Estimated by a model fitted to DFT

## zinc-blende SiGe (F-43m), Ga on Si's site next to interstitial Na, an ordered alloy
ML-hybrid DFT (HSE06) results
Eb (n-type limit, EF = Ec, positive means attraction): 0.44 eV

## polar orthorhombic HfO2 (Pca2_1), tungsten dopant on a hafnium site next to a tungsten dopant on a hafnium site (WHf–WHf)
estimated hybrid DFT (HSE06) results
Eb (W(Hf)⁻¹ + W(Hf)⁻¹ -> (W(Hf)-W(Hf))⁻², positive means attraction): 0.36 eV

## bixbyite In2O3 (Ia-3), Cl on O's site next to Si on In's site
ML-hybrid DFT (HSE06) results
Eb (Cl(O)⁺¹ + Si(In)⁺¹ -> (Cl(O)-Si(In))⁺², positive means attraction): -0.07 eV

## 4H-SiC, platinum dopant on a carbon site next to an interstitial fluorine atom (Pt(C)–F(i))
ML-estimated hybrid DFT (HSE06) results
Eb (neutral pair from neutral constituents, positive means attraction): 3.01 eV

## cubic Y2O3, aluminum dopant on an yttrium site next to an interstitial lithium atom (Al(Y)–Li(i))
estimated hybrid DFT (HSE06) results
Eb (Al(Y)⁺¹ + Li(i)⁺¹ -> (Al(Y)-Li(i))⁺², positive means attraction): 0.35 eV

## ordered Hf0.5Zr0.5O2 (Pc), scandium dopant on a hafnium site next to an yttrium dopant on a zirconium site (ScHf–YZr), ordered mixed crystal
surrogate hybrid DFT (HSE06) results
Eb (neutral pair from neutral constituents, positive means attraction): 0.87 eV

## m-ZrO2, hafnium dopant on a zirconium site next to a tungsten dopant on a zirconium site (HfZr–WZr)
ML-predicted hybrid DFT (HSE06) results
Eb (EF = Ev + Eg/2, positive means attraction): 0.05 eV

## diamond-cubic Ge, potassium on a lattice site next to an interstitial hydrogen atom (K(Ge)–H(i))
ML-predicted hybrid DFT (HSE06) results
Eb (K(Ge)⁻¹ + H(i)⁺¹ -> (K(Ge)-H(i))⁰, positive means attraction): 1.38 eV

## wurtzite GaN (P63mc), C on N's site next to Ta on Ga's site
surrogate hybrid DFT (HSE06) results
Eb (EF = Ev + Eg/2, positive means attraction): 1.41 eV

## diamond cubic Si (Fd-3m), interstitial Cu next to interstitial N
estimated hybrid DFT (HSE06) results
Eb (neutral pair from neutral constituents, positive means attraction): 1.65 eV

## zinc blende InP, germanium dopant on an indium site next to a hafnium dopant on an indium site (GeIn–HfIn)
surrogate hybrid DFT (HSE06) results
Eb (n-type limit, EF = Ec, positive means attraction): -0.29 eV

## zinc blende GaAs (F-43m), lanthanum dopant on a gallium site next to a selenium dopant on an arsenic site (LaGa–SeAs)
ML-hybrid DFT (HSE06) results
Eb (La(Ga)⁰ + Se(As)⁺¹ -> (La(Ga)-Se(As))⁺¹, positive means attraction): 0.22 eV

## beta-Ga2O3, aluminum dopant on a gallium site next to an interstitial chlorine atom (Al(Ga)–Cl(i))
ML-hybrid DFT (HSE06) results
Eb (Al(Ga)⁰ + Cl(i)⁻¹ -> (Al(Ga)-Cl(i))⁻¹, positive means attraction): 0.24 eV

## cubic BAs, carbon dopant on a boron site next to an interstitial manganese atom (C(B)–Mn(i))
ML-estimated hybrid DFT (HSE06) results
Eb (C(B)⁺¹ + Mn(i)⁰ -> (C(B)-Mn(i))⁺¹, positive means attraction): 0.48 eV

## rutile TiO2 (P4_2/mnm), silver dopant on a titanium site next to a lutetium dopant on a titanium site (AgTi–LuTi)
surrogate hybrid DFT (HSE06) results
Eb (Ag(Ti)⁰ + Lu(Ti)⁻¹ -> (Ag(Ti)-Lu(Ti))⁻¹, positive means attraction): 0.24 eV

## 2H-MoS2 (P63/mmc), Be on Mo's site next to W on Mo's site
ML-hybrid DFT (HSE06) results
Eb (Be(Mo)⁻¹ + W(Mo)⁰ -> (Be(Mo)-W(Mo))⁻¹, positive means attraction): -0.03 eV

## h-BN (P63/mmc), Ga on B's site next to Sn on B's site
surrogate hybrid DFT (HSE06) results
Eb (EF = Ev + Eg/2, positive means attraction): -0.08 eV

## CuAu-I ordered In0.5Ga0.5As (P-4m2), lithium dopant on an indium site next to a sulfur dopant on an arsenic site (LiIn–SAs), ordered mixed crystal
ML-hybrid DFT (HSE06) results
Eb (p-type limit, EF = Ev, positive means attraction): 0.75 eV

## cuprite (Cu2O), beryllium dopant on a copper site next to a zirconium dopant on a copper site (BeCu–ZrCu)
surrogate hybrid DFT (HSE06) results
Eb (p-type limit, EF = Ev, positive means attraction): -0.22 eV

## wurtzite ZnO (P63mc), vacancy of O next to interstitial Cu
surrogate hybrid DFT (HSE06) results
Eb (EF = Ev + Eg/2, positive means attraction): -0.06 eV

## cubic diamond (C), iron on a lattice site next to silicon on a lattice site (FeC–SiC)
surrogate hybrid DFT (HSE06) results
Eb (Fe(C)⁻¹ + Si(C)⁰ -> (Fe(C)-Si(C))⁻¹, positive means attraction): -1.1 eV

## sapphire (Al2O3), oxygen vacancy defect next to an interstitial copper atom (Vac(O)–Cu(i))
ML-estimated hybrid DFT (HSE06) results
Eb (Vac(O)⁰ + Cu(i)⁰ -> (Vac(O)-Cu(i))⁰, positive means attraction): 2.91 eV

## A-La2O3, nitrogen dopant on an oxygen site next to an interstitial fluorine atom (N(O)–F(i))
ML-predicted hybrid DFT (HSE06) results
Eb (N(O)⁺² + F(i)⁻¹ -> (N(O)-F(i))⁺¹, positive means attraction): 1.01 eV

## ceria (CeO2), fluorine dopant on an oxygen site next to a nitrogen dopant on an oxygen site (FO–NO)
estimated hybrid DFT (HSE06) results
Eb (F(O)⁺¹ + N(O)⁻¹ -> (F(O)-N(O))⁰, positive means attraction): 0.28 eV